Estimated by a model fitted to DFT

We ran ML-predicted HSE06 on Ti substituting for Ge next to Ga substituting for Ge in α-quartz GeO2 [P3121] (remark: shallow levels aren't counted) and found that its thermodynamic charge transition level (+1/0) from the valence band is 0.57 eV.
When a nearest-neighbor pair of zirconium substituting for tungsten and strontium in place of one tungsten atom in 2H-WS2 [P63/mmc] is calculated with estimated HSE06, the binding energy associated with Sr_W(0) + Zr_W(0) → Sr_W–Zr_W(0) is 0.98 eV.